A fitted model's guesses for possibly hypothetical materials

Within ML-r²SCAN, molybdenum in hexagonal close-packed cobalt at 850 K is found to have a grain boundary segregation free energy of -0.25 eV.